# A fitted model's guesses for materials that may not exist (not simulated directly)

ML-PBEsol run on Fe2AlC (space group P63/mmc, #194) finished: ΔHf = -0.2 eV atom⁻¹
ML-HSE06 on a learned potential's paths run on NiPdF6 (space group R-3), F migration by the vacancy mechanism, charge: -1, path: the easiest finished: activation energy for migration = 1.0 eV
ML-r2SCAN+rVV10 with HSE06 band edges run on cubic CoSi(100)/rhombohedral BaTiF6(11-20) stack (remark: this method failed a lab check) finished: Ec − EF at the interface = 0.6 eV
ML-r2SCAN run on CaP2 (space group P2/m, #10), (100) surface plane finished: surface energy γ = 0.6 J m⁻²
ML-r2SCAN+D3 run on amorphous Sb8Se74Te18 (remark: a learned potential made the glass) finished: form. energy = 0.1 eV atom⁻¹
ML-r2SCAN run on TiFeN (space group P4/nmm) finished: electron-phonon resistivity at 300 K = 30 uOhm cm
ML-r2SCAN run on LiScCo4Ga2 (space group R-3m), (11-20) surface finished: work function = 4.1 eV
ML-r2SCAN run on Y3GaAu (space group Cm) finished: plasma energy ħω_p = 1.9 eV
ML-r2SCAN run on amorphous Sb90Ti10 oxide (remark: a learned potential made the glass) finished: form. energy = -1.9 eV atom⁻¹
ML-r2SCAN run on Lu5NS4 (space group I4/m, #87) finished: plasma energy ħω_p = 5.1 eV
ML-r2SCAN run on Be on H-terminated diamond(001) finished: γ_int = 2.1 J m⁻²
ML-r2SCAN run on KNbTeO6 (space group P41, #76), neutral V(K), K-rich chemical potentials finished: formation energy = 5.8 eV
ML-r2SCAN run on Ir8Ga (space group I4/mmm), (001) surface finished: surface energy γ = 2.5 J m⁻²
ML-r2SCAN with HSE06 band edges run on Cu2ZnSiSe2S2 (space group C2), P on Si's site (remark: further charges may be stable) finished: acceptor level (-/0) above Ev = 1.5 eV
ML-r2SCAN run on BiGe (space group C2/m, #12) finished: plasma energy ħω_p = 3.9 eV
ML-r2SCAN with HSE06's shift run on a-Si-Te (46 at.% Te, balance Si) (remark: a learned potential made the glass; this method failed a lab check) finished: estimated E_Tauc = 1.1 eV